ML estimates (not calculations)

Crystal & Symmetry & Case & Theory & Remark & Result \\
\hline
(110) Sc$_{3}$AgC$_{2}$F$_{3}$ surface & P-1 & - & ML-r²SCAN & - & surface energy 0.69 J/m² \\
(012) BaCu$_{2}$O$_{4}$ surface & Fmmm & - & ML-r²SCAN+rVV10 & - & ionization potential 5.27 eV \\
CaIr$_{3}$Si & P4mm & neutral Ca vacancy defect, in the calcium-rich limit & ML-r²SCAN & - & defect formation energy 4.32 eV \\
(20-21) KMgBi surface & P6$_{3}$/mmc & from the bulk band edges & ML-HSE06 & - & ionization potential 3.45 eV \\
Be solute in Pt at 900 K & - & - & ML-r²SCAN & - & free energy of segregation to grain boundaries -0.36 eV \\
strontium stannate/Ba$_{0.5}$Ca$_{0.5}$Hf$_{0.75}$Ti$_{0.25}$O$_{3}$ heterojunction, pseudomorphic on NaNb$_{0.75}$Sb$_{0.25}$O$_{3}$(001) & - & - & an ML model of a dielectric-dependent hybrid+SOC & this method failed a lab check & electron barrier from the first layer into the second 0.41 eV \\
(100) Ca$_{2}$Al$_{2}$HfO$_{7}$ surface & P2$_{1}$ & from the bulk band edges & ML-r²SCAN & - & ionization potential 4.87 eV \\
MgSiAsP & I212121 & (012) surface & ML-r²SCAN+rVV10 & - & ionization potential 5.40 eV \\